Output of a DFT surrogate for possibly hypothetical materials:

We ran ML-r²SCAN+rVV10 with HSE06 band edges on the bismuth tantalate (110) (Pnna)/magnesium silicon nitride (100) (Pna21) heterojunction and found that its band offset VBM(BiTaO4) − VBM(MgSiN2) is -1.22 eV.
We ran ML-r²SCAN+rVV10 with HSE06 band edges on the magnesium fluoride (101) (P42/mnm)/gadolinium tantalate (001) (P2/c) heterojunction (remark: 4f levels left out) and found that its band offset VBM(MgF2) − VBM(GdTaO4) is -2.30 eV.